# Learned estimates of DFT results (not calculations)

Within ML-r²SCAN+D3, a-As$_{39}$Se$_{37}$Si$_{7}$Te$_{17}$ (remark: a learned potential made the glass) is found to have a formation energy of 0.0 eV/atom.
Within ML-DFT (r2SCAN), a-Al$_{2}$O$_{3}$-SiO$_{2}$-Sc$_{2}$O$_{3}$-Y$_{2}$O$_{3}$ (31.9 mol% SiO$_{2}$, 14.3 mol% Sc$_{2}$O$_{3}$ and 14.3 mol% Y$_{2}$O$_{3}$, balance Al$_{2}$O$_{3}$) (remark: a learned potential made the glass) is found to have a formation energy of -3.3 eV/atom.
Within ML-DFT (r2SCAN), amorphous Si63Sr27Sc10 oxide (remark: a learned potential made the glass) is found to have a formation energy of -3.1 eV/atom.
amorphous Si45Sr29Ti26 oxynitride with 34% N was studied in ML-DFT (r2SCAN) (remark: a learned potential made the glass), where its formation energy equals -2.5 eV/atom.
a-MgO-SiO$_{2}$-Y$_{2}$O$_{3}$ (44 mol% SiO$_{2}$ and 4.7 mol% Y$_{2}$O$_{3}$, balance MgO) was studied in ML-DFT (r2SCAN) (remark: a learned potential made the glass), where its formation energy equals -3.0 eV/atom.
Within ML-DFT (r2SCAN), a-Y$_{0.56}$Ga$_{0.44}$O$_{1.5}$ (remark: a learned potential made the glass) is found to have a formation energy of -3.0 eV/atom.
amorphous Sb15Ge7Te68S10 was studied in ML-r²SCAN+D3 (remark: a learned potential made the glass), where its formation energy equals 0.0 eV/atom.
a-As$_{41}$Ge$_{14}$S$_{45}$ was studied in ML-r²SCAN+D3 (remark: a learned potential made the glass), where its formation energy equals -0.1 eV/atom.
a-Al$_{2}$O$_{3}$-Y$_{2}$O$_{3}$-SiO$_{2}$ (26.1 mol% SiO$_{2}$ and 23.5 mol% Y$_{2}$O$_{3}$, balance Al$_{2}$O$_{3}$) was studied in ML-DFT (r2SCAN) (remark: a learned potential made the glass), where its formation energy equals -3.3 eV/atom.
Within ML-DFT (r2SCAN), a-SiO$_{2}$-Y$_{2}$O$_{3}$-TiO$_{2}$ (29.9 mol% Y$_{2}$O$_{3}$ and 3.9 mol% TiO$_{2}$, balance SiO$_{2}$) (remark: a learned potential made the glass) is found to have a formation energy of -3.4 eV/atom.
amorphous Ge17Si35Sb14S34 was studied in ML-r²SCAN+D3 (remark: a learned potential made the glass), where its formation energy equals -0.2 eV/atom.
Within ML-r²SCAN+D3, amorphous Sb16Se84 (remark: a learned potential made the glass) is found to have a formation energy of 0.0 eV/atom.